Estimated by a model fitted to DFT

Q: What does ML-predicted HSE give for the K_Hf–Co_i center in monoclinic hafnia?
A: The Eb (positive means attraction) for (K_Hf-Co_i)^{-1} from K_Hf^{-3} + Co_i^{+2} is 1.97 eV.

Task: estimate the ML-HSE result for the Li_Zr–Cu_i center in monoclinic zirconium dioxide.
Answer: Eb (positive means attraction) for neutral pair from neutral constituents 6.56 eV

Q: What does ML-estimated HSE give for the Mn_Zr–Cu_i center in ordered Hf0.5Zr0.5O2 in Pc (alloy with ordered site occupancy)?
A: The Eb (positive means attraction) for (Mn_Zr-Cu_i)^{0} from Mn_Zr^{-1} + Cu_i^{+1} is 1.19 eV.

Task: estimate the surrogate HSE result for the Ge_Al–In_Al center in corundum (aluminum oxide).
Answer: Eb (positive means attraction) for (Ge_Al-In_Al)^{+1} from Ge_Al^{+1} + In_Al^{0} 0.06 eV

Task: estimate the ML-estimated HSE result for the Na_Zn–Re_Zn center in IGZO in P2/m (alloy with ordered site occupancy).
Answer: Eb (positive means attraction) for (Na_Zn-Re_Zn)^{+3} from Na_Zn^{-1} + Re_Zn^{+4} 1.38 eV

Task: estimate the ML-estimated HSE result for the Cr_i–Mn_i center in diamond cubic silicon.
Answer: Eb (positive means attraction) for Fermi energy at mid-gap 0.55 eV

Q: What does ML-estimated HSE give for the C_S–F_i center in 2H-molybdenum disulphide?
A: The Eb (positive means attraction) for (C_S-F_i)^{-1} from C_S^{0} + F_i^{-1} is 0.65 eV.

Task: estimate the ML-predicted HSE result for the C_Si–Te_C center in 4H-silicon carbide in P63mc.
Answer: Eb (positive means attraction) for neutral pair from neutral constituents 2.16 eV

Task: estimate the estimated HSE result for the N_Ge–Zn_Ge center in alpha-germanium.
Answer: Eb (positive means attraction) for (N_Ge-Zn_Ge)^{-1} from N_Ge^{+1} + Zn_Ge^{-2} 1.41 eV

Q: What does estimated HSE give for Hf on Ga's site next to Sn on Ga's site in wurtzite GaN in P63mc?
A: The Eb (positive means attraction) for Fermi energy at mid-gap is -0.45 eV.

Task: estimate the surrogate HSE result for the Be_In–Ti_In center in bixbyite indium(III) oxide.
Answer: Eb (positive means attraction) for Fermi level at the host's own trapped hole's level -0.02 eV

Q: What does estimated HSE give for As on Si's site next to Hf on Si's site in α-quartz SiO2 in P3221?
A: The Eb (positive means attraction) for (As_Si-Hf_Si)^{-1} from As_Si^{-1} + Hf_Si^{0} is 0.81 eV.